Formula, Symmetry, Method, Density of states effective mass for electrons [m0]
K2RuI2Br2Cl2, "P31c, trigonal", ML-r2SCAN+rVV10, 6.4
Ba4PtFe3C10O30, "P1, triclinic", ML-r2SCAN+U, 15.4
YAlAs2, I-42d, ML-r2SCAN+rVV10, 1.36
RbScCl5, "C2/c, monoclinic", ML-r2SCAN+U, 11.3
TlTiO3F, "C2/m, monoclinic", ML-r²SCAN, 0.89
K3IO5, Cmcm, ML-r²SCAN, 0.69
KPdSe6, "P-1, triclinic", ML-r2SCAN+rVV10, 1.89
In4C4PH12F13, "R3m, rhombohedral", ML-r²SCAN, 0.74
S2H8Cl6CuNZr, "P2_1/c, monoclinic", ML-r2SCAN+rVV10, 9.0
LiAgP2H48O28, "P4mm, tetragonal", ML-r2SCAN+rVV10, 0.61
NiMn(SeO4)2, "C2, monoclinic", ML-r2SCAN+U, 0.54
rubidium hexabromotellurate, "I4/m, tetragonal", ML-r2SCAN+rVV10, 1.17
Cs3LuAs2, "Ibam, orthorhombic", ML-r2SCAN+rVV10, 0.33
Ca2HfNbO6, P21/c, ML-r2SCAN+U, 1.32
Ba2Cu2GaF11, P32, ML-r²SCAN, 20.4
K2CdAu4Se4, R3c, ML-r²SCAN, 0.54
C9H13Cl2AgN3, "P-1, triclinic", ML-r2SCAN+rVV10, 7.6
Ba2Nb4Te3O18, "C2/c, monoclinic", ML-r²SCAN, 4.2
(NO2)2(S3O10), "Cc, monoclinic", ML-r2SCAN+rVV10, 22.0
Rb6SrCl8, "Fm-3m, cubic", ML-r2SCAN+rVV10, 0.45
C3H5AgSeS2, "P2_1/c, monoclinic", ML-r2SCAN+rVV10, 3.5
TlIrCl6, "R-3m, rhombohedral", ML-r2SCAN+rVV10, 3.3
KHgCdCl5, "C2/c, monoclinic", ML-r2SCAN+rVV10, 0.52
Ba3W2N6, Imm2, ML-r²SCAN, 1.69